Output of a DFT surrogate for known or invented materials (not simulated directly):

Mg15In4As [P4/mmm] by ML-DFT (r2SCAN) → C_abs/V of a small sphere in water (400–700 nm) 8.57 μm²/μm³